Estimates for ideal, clean interfaces

{"compound": "trigonal TiTe2(0001) deposited on δ-NbN(100)", "method": "ML-predicted r2SCAN+rVV10", "work per unit area to separate the interface into two free surfaces [J m⁻²]": 1.18}
{"compound": "Pm-3m VRh3(100) on I41/a SrMoO4(001)", "method": "ML-predicted r2SCAN+rVV10", "remark": "this method failed a lab check: work of separation", "work per unit area to separate the interface into two free surfaces [J m⁻²]": 1.91}
{"compound": "P63/mmc Mg(0001) on P4/nmm BaHfN2(001)", "method": "ML-predicted r2SCAN+rVV10", "remark": "this method failed a lab check: work of separation", "work per unit area to separate the interface into two free surfaces [J m⁻²]": 0.53}
{"compound": "F-43m CdSe(110) on I-42m Cu2CdGeTe4(110)", "method": "ML-predicted r2SCAN+rVV10", "work per unit area to separate the interface into two free surfaces [J m⁻²]": 0.65}
{"compound": "fcc Au(100) deposited on rhombohedral RbLaS2(10-14)", "method": "ML-predicted r2SCAN+rVV10", "remark": "this method failed a lab check: work of separation", "work per unit area to separate the interface into two free surfaces [J m⁻²]": 0.93}
{"compound": "cubic TaC(100) deposited on CsCl-type SmRh(110)", "method": "ML-predicted r2SCAN+rVV10", "work per unit area to separate the interface into two free surfaces [J m⁻²]": 2.56}
{"compound": "Cd(0001) on TaC(001) (rock salt structure)", "method": "ML-predicted r2SCAN+rVV10", "remark": "this method has passed no lab check, and failed one on pairs that react", "reversible work per unit area to separate the interface into two free surfaces [J m⁻²]": 1.13}
{"compound": "monoclinic Pt3Si(11-1) deposited on fcc Pt(100)", "method": "ML-predicted r2SCAN+rVV10", "work per unit area to separate the interface into two free surfaces [J m⁻²]": 3.91}
{"compound": "hexagonal Ti2InN(0001) deposited on B2 HoRh(110)", "method": "ML-predicted r2SCAN+rVV10", "work per unit area to separate the interface into two free surfaces [J m⁻²]": 3.51}
{"compound": "Im-3m Fe(110) on Fm-3m CoSi2(111)", "method": "ML-predicted r2SCAN+rVV10", "work per unit area to separate the interface into two free surfaces [J m⁻²]": 4.14}
{"compound": "P4/mmm Sr2Nb5O9(001) on I4/mcm Fe2B(101)", "method": "ML-predicted r2SCAN+rVV10", "work per unit area to separate the interface into two free surfaces [J m⁻²]": 2.13}
{"compound": "CsCl-type LiTl(111) deposited on tetragonal ZrO2(101)", "method": "ML-predicted r2SCAN+rVV10", "remark": "this method failed a lab check: work of separation", "work per unit area to separate the interface into two free surfaces [J m⁻²]": 0.94}
{"compound": "bcc W(111) deposited on cubic TiRu(110)", "method": "ML-predicted r2SCAN+rVV10", "work per unit area to separate the interface into two free surfaces [J m⁻²]": 4.52}
{"compound": "tetragonal ZrH2(101) deposited on C49 ZrSi2(001)", "method": "ML-predicted r2SCAN+rVV10", "work per unit area to separate the interface into two free surfaces [J m⁻²]": 2.17}
{"compound": "CsCl-type HoHg(111) deposited on trigonal CaMg2As2(10-11)", "method": "ML-predicted r2SCAN+rVV10", "remark": "this method failed a lab check: work of separation", "work per unit area to separate the interface into two free surfaces [J m⁻²]": 1.38}
{"compound": "hexagonal Nb3S4(11-20) deposited on β′-TaRu(110)", "method": "ML-predicted r2SCAN+rVV10", "work per unit area to separate the interface into two free surfaces [J m⁻²]": 2.5}
{"compound": "Al3Sc(111) coating on rock salt-structured MgO(001)", "method": "ML-predicted r2SCAN+rVV10", "remark": "this method failed a lab check: a work of adhesion's change between two substrates", "reversible work per unit area to separate the interface into two free surfaces [J m⁻²]": 0.67}
{"compound": "cubic ScPt3(100) deposited on cubic ZrO2(110)", "method": "ML-predicted r2SCAN+rVV10", "remark": "this method failed a lab check: work of separation", "work per unit area to separate the interface into two free surfaces [J m⁻²]": 1.98}
{"compound": "Fm-3m Ag(111) on Fm-3m KI(100)", "method": "ML-predicted r2SCAN+rVV10", "remark": "this method failed a lab check: work of separation", "work per unit area to separate the interface into two free surfaces [J m⁻²]": 0.38}
{"compound": "Ba(110) coating on C40-structured NbSi2(0001)", "method": "ML-predicted r2SCAN+rVV10", "remark": "this method has passed no lab check, and failed one on pairs that react", "reversible work per unit area to separate the interface into two free surfaces [J m⁻²]": 1.91}
{"compound": "tetragonal HfO2(001) deposited on monoclinic ScTaO4(010)", "method": "ML-predicted r2SCAN+rVV10", "work per unit area to separate the interface into two free surfaces [J m⁻²]": 2.2}
{"compound": "trigonal GeO2(10-10) deposited on rhombohedral Fe2O3(01-12)", "method": "ML-predicted r2SCAN+rVV10", "work per unit area to separate the interface into two free surfaces [J m⁻²]": 2.48}
{"compound": "cubic Nb3Sn(100) deposited on cubic LuPd(100)", "method": "ML-predicted r2SCAN+rVV10", "work per unit area to separate the interface into two free surfaces [J m⁻²]": 3.2}
{"compound": "tetragonal Ti5Te4(100) deposited on orthorhombic IrGe(011)", "method": "ML-predicted r2SCAN+rVV10", "work per unit area to separate the interface into two free surfaces [J m⁻²]": 1.3}